Estimates for ideal, clean interfaces

Crystal; Theory; Remark; Work of separation [J/m²]
tetragonal Ti5Te4 (100) grown on orthorhombic NiSi (111); surrogate r2SCAN+rVV10; -; 1.26
cubic Pd3Sn (110) grown on chalcopyrite CaGeN2 (001); surrogate r2SCAN+rVV10; this method failed a lab check: work of separation; 2.16
tetragonal PdHg (101) grown on trigonal Ta2C (10-10); surrogate r2SCAN+rVV10; -; 3.94
bct In (110) grown on tetragonal BaNb7O9 (001); surrogate r2SCAN+rVV10; -; 0.78